orthorhombic silicon diselenide (010)/orthorhombic AlGaN2(010) [wurtzite (10-10)] stack / ML-r2SCAN+rVV10 (remark: this method failed a lab check) / separation work: 0.38 J/m^2
amorphous Si97La3 oxynitride with 39% N / an ML model of a learned potential / specific mass: 2.76 g/cm³
a-SiO2-Al2O3-Y2O3 (24 mol% Al2O3 and 13 mol% Y2O3, balance SiO2) / an ML model of a learned potential / specific mass: 3.02 g/cm³
AuTlCl4 (space group C2/c) / ML-GW (G0W0 from r2SCAN) / estimated Eg: 3.47 eV
TiN(001) on V2O5(001) (shcherbinaite structure) / ML-r2SCAN+rVV10 (remark: this method failed a lab check) / ideal work of separation (W_sep): 1.70 J/m^2
interface between zinc(0001) and lithium metasilicate (100) (lithium metasilicate structure) / ML-r2SCAN+rVV10 (remark: this method failed a lab check) / ideal work of separation (W_sep): 0.42 J/m^2
Ra2SrUO6 (space group P21/c) / ML-HSE06 hybrid DFT / estimated Eg: 4.11 eV
MgSnS3 (space group C2/m) / ML-r2SCAN+rVV10 / hole effective mass mh*: 1.18 m_e
a-Ge37S27Sb36 / ML-r2SCAN with HSE06's shift (remark: a learned potential made the glass; this method failed a lab check) / estimated Tauc band gap: 0.32 eV
interface between barium(110) and calcium fluoride (111) (fluorite structure) / ML-r2SCAN+rVV10 with HSE06 band edges / Schottky barrier to the conduction band: 1.46 eV
Na2Tm2B2SeO10 (space group P21/c) / ML-r2SCAN meta-GGA / formation energy per atom: -2.53 eV per atom
Ca7Ge2NbN9 (space group P21/m), vacancy-mediated N self-diffusion, ion charge: -3, path: the easiest / ML-r2SCAN on a learned potential's paths / activation barrier for hopping: 1.25 eV
Ni2PdSc3 (space group Fmm2), (102) facet / ML-r2SCAN meta-GGA / specific surface energy: 1.48 J/m^2
Al2CaTe4 (space group P4/nbm), La-on-Ca substitution / ML-HSE06 hybrid DFT (remark: further charges may be stable) / transition level ε(0/+1) measured from the VBM: 2.00 eV
Ti4Si6Sn2GeRu (space group P3m1) / ML-r2SCAN meta-GGA / bulk resistivity at room temperature: 30.7 μΩ-cm
a-In56P44 / ML-r2SCAN meta-GGA (remark: a learned potential made the glass) / zero-frequency dielectric constant: 20.3
MgZnGe2As4 (space group I-4), (100) surface / ML-r2SCAN+rVV10 / specific surface energy: 0.87 J/m^2
amorphous Si0.6In0.4O1.8 on monolayer MoS2 / ML-r2SCAN with hybrid band edges (remark: a learned potential made the glass; this method failed a lab check) / conduction band offset Ec(Si0.6In0.4O1.8) − Ec(MoS2): 0.61 eV
bilayer ThLaTe6 / ML-r2SCAN+rVV10 (remark: this method failed a lab check) / interfacial work of separation: 0.364 J/m^2
FeNa4O4 (space group P-1), (101) facet, from the bulk band edges / ML-HSE06 hybrid DFT / ionisation energy: 4.29 eV
Ga2Co4Mn2C (space group I4/mmm), (001) facet / ML-r2SCAN meta-GGA / E_vac − EF: 4.08 eV
RhGa on ZnSe(110) / ML-r2SCAN meta-GGA / interfacial energy: 1.22 J/m^2
PrAl2O4F (space group P-1) / ML-r2SCAN+rVV10 / compression modulus: 170 GPa
cubic SiC2N4(110)/titanium dioxide (101) (I41/amd) stack / ML-r2SCAN+rVV10 with HSE06 band edges / valence band offset Ev(SiC2N4) − Ev(TiO2): 0.86 eV
Ag4In2Y9La3 (space group P4/mmm), (100) facet / ML-r2SCAN meta-GGA / E_vac − EF: 3.17 eV
cubic ZrIr3(110) deposited on cubic YAG(110) / ML-r2SCAN+rVV10 with HSE06 band edges (remark: this method failed a lab check) / Schottky barrier to the conduction band: 2.23 eV
Be6SiO8 (space group Fm-3m) / ML-r2SCAN meta-GGA / isotopically pure average lattice thermal conductivity at 300 K (r2SCAN, BTE): 59 W/(m K)
KC4N5 (space group P21/c) / ML-HSE06 hybrid DFT / electronic dielectric constant: 2.38
a-SiO2-MgO-B2O3-BaO (17.7 mol% MgO, 7.3 mol% BaO and 4.2 mol% B2O3, balance SiO2) / ML-r2SCAN with HSE06's shift (remark: a learned potential made the glass; this method failed a lab check) / estimated Tauc band gap: 6.64 eV
orthorhombic BaPd(010) deposited on tetragonal AlGaAs2(001) [zincblende (100)] / ML-r2SCAN+rVV10 with HSE06 band edges (remark: this method failed a lab check) / Schottky barrier to the conduction band: 0.92 eV
ZnP2N4 (space group I-4) / ML-HSE06 hybrid DFT / electronic dielectric constant: 4.32
UCuKS4 (space group P-1), Ba-on-K substitution / ML-r2SCAN+rVV10 with HSE06 band edges (remark: further charges may be stable) / transition level ε(0/+1) measured from the VBM: 1.15 eV